Neural-network predictions for real and hypothetical materials (not simulated directly):

ML-DFT-r2SCAN run on tetragonal LiNbGeB₂ in P4̄m2, tetragonal, (112)-oriented surface finished: surface energy = 1.65 J/m2
ML-r2SCAN+U run on monoclinic copper metavanadate (CuV₂O₆) in C2/m, monoclinic, (001)-oriented surface finished: ionization energy = 7.61 eV
ML-r2SCAN+rVV10 with HSE06 band edges run on Li₃As(0001)/CuInO₂(011̄2) heterojunction finished: valence offset (film less substrate) = 1.24 eV
ML-r2SCAN+rVV10 run on rhombohedral Ba₃SmInS₆ in R3̄c, rhombohedral finished: mean electron effective mass = 0.63 m_e
ML-r2SCAN+rVV10 run on Fd-3m MgAl2O4(110) on Pnma LaScO3(001) (remark: this method failed a lab check) finished: work of separation = 2.86 J/m²
ML-RPBE run on tetragonal lithium perchlorate (LiClO₄) in I4₁/a, tetragonal, (213)-oriented surface finished: adsorption energy of CO by RPBE = -0.28 eV
ML-r2SCAN+rVV10 with HSE06 band edges run on Pnma SrGd2O4(001) on P-4m2 InGaAs2(100) [zincblende (110)] (remark: 4f levels left out) finished: valence offset (film less substrate) = -2.42 eV
ML-DFT-r2SCAN run on hexagonal Sm₂Ru₃Co in P6₃/mmc, hexagonal, (0001)-oriented surface finished: work function = 2.51 eV